Output of a DFT surrogate for known or invented materials (not first-principles results)

ScZr2Ga2 (space group P4/mbm, tetragonal) by ML-r²SCAN -> rigidity modulus 70 GPa
Fm-3m KI(100) with a Pm-3m NbO(100) overlayer by ML-r2SCAN+rVV10 (remark: this method failed a lab check) -> work of interfacial separation 0.54 J/m2
Al3Fe4Ni18Ag2Au2 (space group P4/mmm, tetragonal) by ML-r²SCAN -> heat of formation -0.14 eV/atom
Fddd Ag2SO4(111) on Fm-3m NiSi2(110), fit 3 by ML-r2SCAN+rVV10 (remark: this method failed a lab check) -> work of interfacial separation 1.12 J/m2
NbZn3/β-Ga2O3(001) by ML-r2SCAN with HSE06 band edges (remark: this method failed a lab check) -> φ_Bn 0.68 eV
MgZn3Se4 (space group P-43m), V on Mg's site by ML-HSE06 (remark: further charges may be stable) -> (+1/0) charge transition level above the VBM 1.54 eV
Ca3Pt6Sb2 (space group P4/mmm, tetragonal) by ML-r²SCAN -> estimated band gap 0.00 eV
InxGa1−xAs (x = 0.75)/In0.1875Al0.8125As0.6875Sb0.3125 interface, (001) orientation, at the in-plane lattice constant of GaSb by ML-HSE06 + spin-orbit coupling (remark: this method failed a lab check) -> valence band offset of In0.75Ga0.25As with respect to In0.1875Al0.8125As0.6875Sb0.3125 0.04 eV
lithium nickel oxide(112) surface (space group I41/a, tetragonal) by ML-r²SCAN -> ionization potential 5.20 eV
a-Al0.91Ba0.09O1.45 by ML-r2SCAN+rVV10 (remark: a learned potential made the glass) -> mass per unit volume 3.40 g/cm3
BeMn3S4(102) surface (space group I-42m, tetragonal) by ML-r2SCAN+rVV10 -> ionization potential 5.98 eV
Na2SiTe6WO18 (space group Cc, monoclinic) by ML-HSE06 -> estimated band gap 4.05 eV
Ca3Cu2Ga7 (space group R-3m) by ML-r²SCAN -> rigidity modulus 41.1 GPa
InAsN2 (space group P63/mmc, hexagonal) by ML-r2SCAN+rVV10 -> heat of formation 0.18 eV/atom
Sr2ScInSe5 (space group Cmc21, orthorhombic) by ML-r2SCAN and r2SCAN+rVV10 -> total (electronic + ionic) dielectric constant 15.6
CaLaAgSeS2(100) surface (space group Imm2, orthorhombic) by ML-r²SCAN -> ionization potential 5.04 eV